Machine-learning estimates, not calculations

monoclinic ZrO2, Sr on Zr's site next to interstitial Be by ML-estimated HSE06 (remark: shallow levels aren't counted) => position of the +2/0 level above the VBM 0.87 eV
cubic Sc2O3 in Ia-3, Br substituting for O immediately neighbouring K at an interstitial site by ML-predicted HSE06 (remark: shallow levels aren't counted) => transition level above valence band (+2/0) 4.85 eV
cubic GaSb, manganese interstitial beside sulfur on the antimony site by ML-estimated HSE06 (remark: shallow levels aren't counted) => transition level above valence band (+1/0) 0.53 eV
orthorhombic Si2N2O, Sc substituting for Si next to a Cu atom at an interstitial site by surrogate HSE06 (remark: shallow levels aren't counted) => thermodynamic charge transition level (+1/0) from the valence band 1.42 eV
SiGe, ordered as zinc blende (the real alloy is random), single C atom replacing Si in the first coordination shell of Co substituting for Si by ML-HSE06 (remark: shallow levels aren't counted) => 0/-1 thermodynamic level (from VBM) 0.45 eV
diamond-cubic Ge, complex of antimony on the germanium site and a nitrogen interstitial by surrogate HSE06 (remark: shallow levels aren't counted) => energy of the +1/0 transition above the valence band top 0.19 eV
α-Al2O3, interstitial O atom as a nearest neighbour of the Cl-on-O substitution by estimated HSE06 (remark: shallow levels aren't counted) => (+3/+2) level measured from the valence band maximum 0.15 eV
diamond, O on C's site next to interstitial K by ML-estimated HSE06 (remark: shallow levels aren't counted) => 0/-1 level, VBM-referenced 3.48 eV
HfZrO4 in Pc, Al on the Zr site next to W at a Hf site, an ordered alloy by ML-estimated HSE06 (remark: shallow levels aren't counted) => location of ε(+2/+1) above the valence band edge 0.68 eV
zinc-blende InP, O-on-P substitution and a single B atom replacing In side by side by ML-estimated HSE06 (remark: shallow levels aren't counted) => position of the +1/0 level above the VBM 1.22 eV
diamond cubic Si in Fd3̄m, complex of vanadium in an interstitial position and a vacancy by surrogate HSE06 (remark: shallow levels aren't counted) => (0/−1) defect level above the top of the valence band 0.76 eV
alpha-quartz SiO2 in P3221, nearest-neighbor pair of yttrium in place of one silicon atom and fluorine in place of one oxygen atom by ML-estimated HSE06 (remark: shallow levels aren't counted) => energy of the +1/0 transition above the valence band top 1 eV